Properties predicted by machine learning for known or invented materials

[ML-r2SCAN] orthorhombic Ni2Sc2O7 (Cmc21), at T = 300 K: k_L (no isotope scattering) = 8.1 W/(m K)